A fitted model's guesses (not simulated directly):

Compound & Symmetry & Functional & Bulk modulus B [GPa] \\
\hline
Ho3CdIn3Co4Pt3 & Pnma & ML-DFT-r2SCAN & 112 \\
Sc3Ti2AlSn6O22 & Imm2 & ML-r2SCAN+rVV10 & 203 \\